- Cu3N4S3Br3 [Pnma], O on Br's site: ML-DD-RSH-CAM (remark: further charges may be stable) (+/0) defect level above the top of the valence band 0.96 eV
- CaCd₄F₁₀ [I4/mmm]: ML-HSE06 estimated band-gap energy 5.70 eV
- Ba₆P₂S₃ [P-3m1]: ML-HSE06 estimated band-gap energy 1.57 eV
- BaCa2Y2Sc4Si6 [P4/mbm]: ML-r2SCAN incompressibility 65 GPa